Formula	Symmetry	Functional	ab-plane effective electron mass [m₀]
CoRh8W8Au7O48	P-31c	ML-r²SCAN	3.9
NaBa3Y(PO4)3F	P-3	ML-r²SCAN	0.57
hexagonal Li<sub>9</sub>Mg<sub>3</sub>(AsO<sub>4</sub>)<sub>4</sub>F<sub>3</sub>	No. 173	ML-r²SCAN	0.63
hexagonal BaCu(CO<sub>3</sub>)F<sub>2</sub>	No. 176	ML-r²SCAN	13.9
tetragonal Ag<sub>3</sub>MgCl<sub>5</sub>	No. 140	ML-r2SCAN+rVV10	0.38
defect chalcopyrite cobalt thiogallate	-	ML-r²SCAN	4.5
Br6GeScTl	P312	ML-r2SCAN+rVV10	10.6
trigonal Al<sub>2</sub>Cr<sub>4</sub>Se<sub>9</sub>	No. 165	ML-r2SCAN+rVV10	0.99